Values estimated by a neural network:

monoclinic (ThO)2F4·3H2O in C2/c was studied in ML-r²SCAN+U+rVV10 and HSE06, where its ε(0) equals 10.3.

orthorhombic barium indate in Pbca was studied in ML-DFT (r2SCAN), where its ε(0) equals 15.9.

Ag6ZrCrS8 in Cm was studied in ML-r²SCAN and r²SCAN+rVV10, where its ε(0) equals 9.6.

orthorhombic barium lutetium aluminum oxide BaLuAlO4 in Pnma was studied in ML-hybrid DFT (HSE06), where its ε(0) equals 15.0.

Within ML-DFT (r2SCAN), tetragonal B8Ba4Cl3In2NaO18 in P42nm is found to have an ε(0) of 8.6.

La2BrClO6 in P-4 was studied in ML-r²SCAN+U and HSE06, where its ε(0) equals 15.7.

Within ML-r²SCAN, with HSE06's ε∞, La6Zn4O13 in Cm is found to have an ε(0) of 25.2.

tetragonal zinc indium sulfide in I-4 was studied in ML-r²SCAN and r²SCAN+rVV10, where its ε(0) equals 9.0.

tetragonal cesium gold iodide CsAuI3 in I4mm was studied in ML-r²SCAN and r²SCAN+rVV10, where its ε(0) equals 15.5.

NiIn2SnO6 in Ibca was studied in ML-r²SCANh, where its ε(0) equals 11.2.

Within ML-DFT (r2SCAN), triclinic CaO8SSe7Sr7Ti4 in P-1 is found to have an ε(0) of 26.7.

Within ML-r²SCANh, hexagonal gallium copper oxide GaCuO2 in P63/mmc is found to have an ε(0) of 9.2.

monoclinic In2MgS2Se2 in P21/c was studied in ML-DFT (r2SCAN), where its ε(0) equals 10.1.

monoclinic AsLa3O7 in C2/m was studied in ML-DFT (r2SCAN), where its ε(0) equals 14.8.

Within ML-DFT (r2SCAN), monoclinic lanthanum gallium aluminum oxide La2GaAlO6 in C2/m is found to have an ε(0) of 27.2.

Within ML-r²SCAN+U and HSE06, tetragonal CrGaO6P in P42nm is found to have an ε(0) of 20.9.

Within ML-r²SCAN+U and HSE06, K2FeI5 in Pnma is found to have an ε(0) of 7.8.

Within ML-r²SCAN and HSE06, CaTlF5 in P-1 is found to have an ε(0) of 8.2.

Within ML-DFT (r2SCAN), orthorhombic sodium ditungstate in Pnma is found to have an ε(0) of 47.3.

Within ML-r²SCAN and HSE06, monoclinic H4KNaO4Rb2 in C2/c is found to have an ε(0) of 8.0.

Within ML-r²SCAN and r²SCAN+rVV10, monoclinic AsHO3Sn in Cc is found to have an ε(0) of 9.4.

Within ML-PBE0, CsScTi2O6 in Pmc21 is found to have an ε(0) of 19.7.

OsTe2 in Pnma was studied in ML-DFT (r2SCAN), where its ε(0) equals 24.4.

triclinic C6H12FeY8O8 in P-1 was studied in ML-r²SCAN and r²SCAN+rVV10, where its ε(0) equals 12.2.

orthorhombic magnesium platinum oxide MgPt3O6 in Cmmm was studied in ML-hybrid DFT (HSE06), where its ε(0) equals 12.3.

Within ML-DFT (r2SCAN), rhombohedral barium chromium sulfide Ba3Cr2S6 in R-3c is found to have an ε(0) of 15.6.

Within ML-DFT (r2SCAN), monoclinic NiO7Se2 in C2/c is found to have an ε(0) of 6.50.

Within ML-r²SCANh, monoclinic barium tantalum sulfide BaTa2S6 in C2/m is found to have an ε(0) of 17.2.

monoclinic radium titanium oxide Ra2Ti3O8 in P21/m was studied in ML-r²SCAN0, where its ε(0) equals 22.9.

monoclinic As2BaO4 in C2 was studied in ML-r²SCAN and r²SCAN+rVV10, where its ε(0) equals 8.1.

Within ML-r²SCAN+U, with PBEsol+U's ε∞, rhombohedral AlCoO16Ta2Ti4 in R-3m is found to have an ε(0) of 55.7.

Within ML-r²SCAN+rVV10 and PBEsol+U, AsMnSe2I in C2/m is found to have an ε(0) of 26.3.